monoclinic Cs1 O3 Rb1 Ti1 [#11] | ML-r²SCAN + spin-orbit coupling | valence spin splitting coefficient α 0.000 eV Å